At the ML-r²SCAN level, cobalt containing dissolved selenium at 400 kelvin shows a segregation free energy at grain boundaries (ΔF_seg) of -0.83 eV. According to ML-r²SCAN, amorphous Si76Ti20Ta4 oxynitride with 27% N (remark: a learned potential made the glass) has an energy of formation (E_form) of -2.35 eV per atom. At the ML-r²SCAN level, a neutral Si vacancy in PtSi2 (Fm-3m) (Si-rich) shows a defect formation enthalpy ΔH_f of 0.05 eV. At the ML-r²SCAN level, the largely disordered BeIr/amorphous Al2O3 interface (remark: a learned potential made the glass; this method failed a lab check) shows a gate electrode EWF of 4.58 eV.